# Learned estimates of DFT results for real and hypothetical materials (not simulated directly)

cubic BP(110) on top of tetragonal InGaAs2(100) [zincblende (110)] by ML-r2SCAN+rVV10 with HSE06 band edges -> valence offset (film less substrate) -0.14 eV